Surrogate-model predictions

| crystal | space group | case | functional | remark | (0/-) defect level above the top of the valence band [eV] |
|---|---|---|---|---|---|
| AlBiPd2Zr2 | I-42d | lead-for-bismuth substitution (Pb_Bi) | ML-hybrid DFT (HSE06) | further charges may be stable | 0.02 |